Machine-learning estimates, not calculations

cubic HfRu(110)/scheelite-type ZrGeO₄(112) interface
functional: ML-r²SCAN+rVV10
remark: this method failed a lab check: work of separation
interfacial work of separation: 3.43 J/m^2

tetragonal Hf₃Ge(100)/tetragonal SrMoO₄(001) interface
functional: ML-r²SCAN+rVV10
remark: this method failed a lab check: work of separation
interfacial work of separation: 2.09 J/m^2

cubic FeCo(110)/orthorhombic LaGaO₃(001) interface
functional: ML-r²SCAN+rVV10
remark: this method failed a lab check: work of separation
interfacial work of separation: 1.59 J/m^2

wurtzite-derived Zn₂PN₃(100)/M'-GdTaO₄(001) interface
functional: ML-r²SCAN+rVV10
interfacial work of separation: 1.83 J/m^2